Output of a DFT surrogate for real and hypothetical materials (not calculations)

Compound; Space group; System; Theory; Remark; Result
Pd3Ti; P63/mmc; (0001) surface; ML-RPBE; -; OH adsorption energy (RPBE) -0.85 eV
amorphous Sb30Ta15Se55; -; -; ML-r2SCAN+rVV10; a learned potential made the glass; per-atom formation energy -0.38 eV per atom
InP3 on AlGaAs2(110); -; -; ML-r2SCAN meta-GGA; -; specific interfacial energy 0.75 J m⁻²
BaCuSi; No. 194; -; ML-r2SCAN meta-GGA; -; bulk modulus B 55 GPa
Al₀.₁₂₅Ga₀.₈₇₅As₀.₅₆₂₅Sb₀.₄₃₇₅/In₀.₆₂₅Ga₀.₃₇₅As heterojunction, pseudomorphic on GaAs₀.₆₂₅Sb₀.₃₇₅(001); -; -; ML-HSE06 + SOC; this method failed a lab check; VBO (Al₀.₁₂₅Ga₀.₈₇₅As₀.₅₆₂₅Sb₀.₄₃₇₅ relative to In₀.₆₂₅Ga₀.₃₇₅As) 0.25 eV
aluminum arsenide; No. 186; As and Al on each other's sites, charge: 0; ML-r2SCAN+rVV10; -; defect formation energy E_form of a closely spaced antisite pair 3.43 eV
BaBe₂Sb₂; No. 164; beryllium-on-antimony antisite (Be_Sb); ML-r2SCAN+rVV10 with HSE06 band edges; further charges may be stable; (0/1-) thermodynamic transition level above the valence band edge 0.27 eV
Eu₂OCl₃; No. 12; (001) facet; ML-r2SCAN meta-GGA; -; workfunction 5.31 eV
NaSeO₃; No. 150; (11-20) facet; ML-r2SCAN+rVV10; -; surface formation energy 0.31 J m⁻²
ZrTiWO3; P63mc; -; ML-r2SCAN meta-GGA; -; E_form -2.40 eV per atom
copper scandium oxide; No. 166; neutral copper-site vacancy (V_Cu), in the copper-rich limit; ML-r2SCAN meta-GGA; -; energy of formation 1.26 eV
Mg₂FeZn; No. 44; -; ML-r2SCAN meta-GGA; -; Drude plasma frequency 4.28 eV
YCuCs₂; No. 129; -; ML-r2SCAN meta-GGA; without LO-TO splitting; highest optical phonon frequency at Γ 197 cm⁻¹
HfTa₂O₄; No. 194; -; ML-HSE06 hybrid DFT; -; E_form -2.58 eV per atom
Zn₂AlO₂N; No. 36; silicon substitutional on aluminum (Si_Al); an ML model of the study of a defect (r2SCAN, against HSE06's band edges); further charges may be stable; defect formation energy E_f (EF at midgap, most favorable chemical potentials) -0.63 eV
a-Al₀.₇P₀.₃O₁.₈ gate dielectric on Si; -; -; ML-r2SCAN with hybrid band edges; "a learned potential made the glass; this method failed a lab check"; electron injection barrier 2.41 eV
CuScO₂(10-10) (P6₃/mmc) on top of MgO(100) (Fm-3m), coincidence cell 2; -; -; ML-r2SCAN+rVV10; this method failed a lab check; work of separation 0.75 J m⁻²
C₁₀H₁₅VO₂; No. 2; -; ML-r2SCAN+rVV10; -; CBM effective mass 20.9 mₑ
amorphous Al₀.₇₆Si₀.₂₄Ox; -; -; an ML model of a learned potential; -; density 2.76 g/cm3
BaSr₅O₆; No. 12; barium-site vacancy (V_Ba), growth conditions most conducive to defect formation; ML-r2SCAN+rVV10 with HSE06 band edges; further charges may be stable; formation energy (EF = Eg/2) 0.30 eV
La₃TiN₄F; No. 62; -; ML-HSE06 hybrid DFT; -; estimated band gap 2.44 eV
ZnTe(111)B (F-43m) on top of SiGe(110) (F-43m); -; -; ML-r2SCAN+rVV10; this method failed a lab check; work of separation 1.13 J m⁻²
Fe₃In₉Ga; No. 147; neutral indium-site vacancy (V_In), in the indium-rich limit; ML-r2SCAN meta-GGA; -; energy of formation 0.61 eV
cementite-type Pd₃P; -; (210) facet; ML-r2SCAN meta-GGA; -; workfunction 4.98 eV
YPt; No. 62; (011) facet; ML-RPBE; -; energy of hydrogen adsorption with the revised Perdew–Burke–Ernzerhof (RPBE) functional -0.43 eV
amorphous silicon boron oxynitride (Si₀.₇₇B₀.₂₃O₁.₆₁₆N₀.₁₈); -; -; ML-r2SCAN+rVV10; a learned potential made the glass; per-atom formation energy -2.65 eV per atom
amorphous S₀.₄₇Se₀.₂₃Si₀.₂Ga₀.₁; -; -; ML-r2SCAN+D3; a learned potential made the glass; ΔE_form -0.47 eV per atom
MgSiSrYOxNy glass (Mg:Si:Sr:Y = 54:32:9:5, O:N = 85:15); -; -; ML-HSE06 hybrid DFT; a learned potential made the glass; estimated Eg including tail states 4.17 eV
CuZn(110)/GeS monolayer contact; -; -; ML-r2SCAN+rVV10; -; work of separation without relaxation 0.93 J m⁻²
Fe₉Ti₇O₂₄; No. 1; (-111) facet; ML-r2SCAN+U+rVV10; -; surface formation energy 1.26 J m⁻²
Au₃HfTe₄; No. 215; (110) facet; ML-DFT (PBEsol); -; workfunction 4.90 eV
a-SiO₂/a-HfO₂ interface with Sn–B oxide interlayer (cation ratio 75:25); -; -; ML-r2SCAN meta-GGA; "a learned potential made the glass; this method failed a lab check; the HfO2 is largely crystalline"; threshold voltage shift ΔVth -0.041 V